| Compound | Space group | Method | Abbe's number |
|---|---|---|---|
| Gd4O4(PO4)Br | P42/m | ML-r2SCAN shifted to the HSE06 gap | 48.5 |
| Mn3H4ON2S | P-1 | ML-r2SCAN+rVV10 shifted to the HSE06 gap | 13.5 |
| C13O9Cl2S5 | P-1 | ML-r2SCAN+rVV10 shifted to the HSE06 gap | 7.7 |
| CsK2FrCl4 | Cmcm | ML-r2SCAN+rVV10 shifted to the HSE06 gap | 48.2 |
| Bi3RhNb11WO36 | P1 | ML-r2SCAN shifted to the HSE06 gap | 19.2 |
| Y4O4(AsO4)Cl | P42/m | ML-r2SCAN shifted to the HSE06 gap | 49.1 |
| Li2Pt(OH)6 | R3m | ML-r2SCAN+rVV10 shifted to the HSE06 gap | 35.5 |
| V2ZnB2PdF20 | P-1 | ML-r2SCAN+U+rVV10 shifted to the HSE06 gap | 26.2 |
| TlAlO2F2 | P21/m | ML-r2SCAN shifted to the HSE06 gap | 18.0 |
| CaGe(AsO4)2 | C2/m | ML-r2SCAN shifted to the HSE06 gap | 50.6 |
| Ca2PH8CSe2N2 | Pbca | ML-r2SCAN+rVV10 shifted to the HSE06 gap | 16.9 |
| CsCuHgF6 | P312 | ML-r2SCAN shifted to the HSE06 gap | 19.8 |
| TaOF3 | Cmcm | ML-r2SCAN+rVV10 shifted to the HSE06 gap | 34.7 |
| Na6HgCl8 | P2/c | ML-r2SCAN shifted to the HSE06 gap | 33.3 |
| Rb2ZnSnS4 | C2 | ML-r2SCAN+rVV10 shifted to the HSE06 gap | 16.4 |
| Ga2GeS4 | Cccm | ML-r2SCAN shifted to the HSE06 gap | 8.2 |
| C10H8CdBr2B2 | Pban | ML-r2SCAN+rVV10 shifted to the HSE06 gap | 21.0 |
| C12H10Ta2 | P21/c | ML-r2SCAN+rVV10 shifted to the HSE06 gap | 9.9 |
| RaEuF5 | C2/c | ML-r2SCAN shifted to the HSE06 gap | 106 |
| C12H11BrN2O2S | P-1 | ML-r2SCAN+rVV10 shifted to the HSE06 gap | 16.2 |
| Cs3In(PO4)2 | P21 | ML-r2SCAN shifted to the HSE06 gap | 62.0 |
| Na2BeSnS4 | I-4 | ML-r2SCAN+rVV10 shifted to the HSE06 gap | 15.5 |
| C10H24Br6Ga2P2 | P-1 | ML-r2SCAN+rVV10 shifted to the HSE06 gap | 37.2 |
| Rb2MgCdF6 | P4/mmm | ML-r2SCAN shifted to the HSE06 gap | 93 |